Within ML-r2SCAN with HSE06 band edges, silicon replacing germanium in olivine-type Mg₂GeS₄ (at the allowed chemical potentials that minimize its formation energy) (remark: further charges may be stable) is found to have a formation energy (EF = Eg/2) of 0.0 eV.